Estimates for ideal, clean interfaces

{"compound": "hexagonal Zr5Al3C(10-10) with a hexagonal aluminum diboride (10-12) overlayer", "method": "ML-estimated r²SCAN+rVV10", "work of separation [J/m^2]": 3.33}
{"compound": "rhombohedral bismuth(0001) with a tetragonal indium(001) overlayer", "method": "ML-estimated r²SCAN+rVV10", "work of separation [J/m^2]": 0.55}